Learned estimates of DFT results for possibly hypothetical materials (not first-principles results).

With ML-r2SCAN+rVV10, we obtain for the (105) surface of Ti2CO2 in Pmn21 a surface energy per unit area of 1.4 J/m².
With ML-r2SCAN, we obtain for the (010) surface plane of Sc$_2$Ti$_4$Si$_3$N$_3$ in C2/c, No. 15 a surface energy per unit area of 1.7 J/m².
With ML-r2SCAN, we obtain for the (11$\bar{2}$) surface plane of Y$_3$BiO$_7$ in P$\bar{1}$, No. 2 a surface energy per unit area of 1.0 J/m².
With ML-r2SCAN, we obtain for the (001) surface of Cu2HgMnTeSe3 in Cm a surface energy per unit area of 0.3 J/m².
Calculations on the (20$\bar{1}$) surface plane of Ti$_{16}$AlSi$_{31}$ in C2, No. 5 with ML-r2SCAN yield a surface energy per unit area of 1.8 J/m².
Calculations on the (001) surface plane of RuMnF$_4$ in P2$_1$/c, No. 14 with ML-r2SCAN+U yield a surface energy per unit area of 0.6 J/m².
Calculations on the (114) surface plane of TlMg$_3$Cu$_4$B$_8$Te$_{16}$ in I$\bar{4}$, No. 82 with ML-r2SCAN yield a surface energy per unit area of 0.3 J/m².
With ML-r2SCAN+rVV10, we obtain for the (01-12) surface of MgCuTi2O6 in R3 a surface energy per unit area of 1.3 J/m².